Values estimated by a neural network for real and hypothetical materials.

an ML model of the study of adsorption in HSE06 (starting from r²SCAN's structures) run on La3AsS3 (P213), (210) surface finished: adsorption energy of F by HSE06 = -1.70 eV
ML-r²SCAN+rVV10 run on non-crystalline Al0.44Zn0.32Nb0.24O0.56N0.68 (remark: a learned potential made the glass) finished: Young's modulus = 140 GPa
ML-r²SCAN on a learned potential's paths run on GeO5SiZn (C2/c), Si(i) migration, ion charge: 2, path: the easiest finished: migration barrier = 1.31 eV
ML-r2SCAN meta-GGA run on FeNi8Si2 (Immm), (012) surface finished: surface energy = 2.28 J/m²
ML-r²SCAN+rVV10 with HSE06 band edges run on Re(0001)/CaWO4(001) (scheelite structure) finished: electron barrier = 1.38 eV
ML-r2SCAN meta-GGA run on Al4Be2Fe (Cmmm) finished: formation energy = -0.06 eV per atom
ML-HSE06 hybrid DFT run on ClO3STb (Pnma), (1 0 2) facet, from the bulk band edges (remark: 4f levels left out) finished: ionization energy = 8.68 eV
ML-r²SCAN+rVV10 run on In3VO6 (R3) finished: bulk modulus = 187 GPa
ML-r2SCAN meta-GGA run on Li6Mg2Al2HfPbO12 (C2) finished: estimated band gap = 3.15 eV
ML-r2SCAN meta-GGA run on Ca2IrO6Ta (P2_1/c), (0 1 1) facet finished: surface energy = 1.63 J/m²
ML-r²SCAN+rVV10 with HSE06 band edges run on cubic SiC2N4(111)/rhombohedral Al2O3(0001) stack finished: valence offset (film less substrate) = 0.47 eV
ML-r²SCAN+rVV10 run on film of TiSi2(010) [Fddd] on tetragonal CaO2(001) (remark: this method failed a lab check) finished: work of separation = 5.85 J/m²
ML-r2SCAN meta-GGA run on CdPd2Pr2 (P4/mbm) finished: plasma frequency = 3.59 eV
ML-r2SCAN meta-GGA run on AgTa on amorphous Al2O3 (remark: a learned potential made the glass) finished: unrelaxed work of separation = 0.81 J/m²
ML-r2SCAN meta-GGA run on InNa3O8P2 (P2_1/c), (0 1 1) facet, from the bulk band edges finished: ionization energy = 6.38 eV
ML-r2SCAN meta-GGA run on amorphous SiO2/HfO2 interface modified by an oxide layer of 75 at.% Mg and 25 at.% Eu on a cation basis (remark: a learned potential made the glass; this method failed a lab check; the HfO2 is largely crystalline) finished: threshold shift = -0.367 V